Surrogate-model predictions

ML-predicted r2SCAN+rVV10 run on GaSb(110) (F-43m) with a TaB2(10-11) (P6/mmm) overlayer (remark: this method failed a lab check: work of separation) finished: W_sep = 1.22 J m⁻²
ML-predicted r2SCAN+rVV10 run on Pm-3m Ba3SnO(111) on Fm-3m Co2FeAl(111) finished: W_sep = 2.54 J m⁻²
ML-predicted r2SCAN+rVV10 run on As2O5(100) (P212121) with a TiB2(10-12) (P6/mmm) overlayer (remark: this method failed a lab check: work of separation) finished: W_sep = 5.33 J m⁻²
ML-predicted r2SCAN+rVV10 run on Cmcm ZrSi2(021) on C2/m Ni3Sn4(001) finished: W_sep = 1.99 J m⁻²
ML-predicted r2SCAN+rVV10 run on InTaO4(010) (P2/c) with a HfSiS(001) (P4/nmm) overlayer (remark: this method failed a lab check: work of separation) finished: W_sep = 1.31 J m⁻²
ML-predicted r2SCAN+rVV10 run on Fm-3m ScSe(100) on I4/mmm Ba2ZnN2(001) (remark: this method failed a lab check: work of separation) finished: W_sep = 0.76 J m⁻²
ML-predicted r2SCAN+rVV10 run on BaTe2(112) (I4/mcm) with a TiS3(001) (P21/m) overlayer finished: W_sep = 0.37 J m⁻²
ML-predicted r2SCAN+rVV10 run on GaN(11-20) (P63mc) with a SrHg(110) (Pm-3m) overlayer (remark: this method failed a lab check: work of separation) finished: W_sep = 1.41 J m⁻²